# Machine-learning estimates for known or invented materials

Task: estimate the ML-HSE06 result for F on O's site in Zn3BeO4 in Pmn21 (remark: further charges may be stable).
Answer: transition level ε(0/1+) measured from the VBM 3.48 eV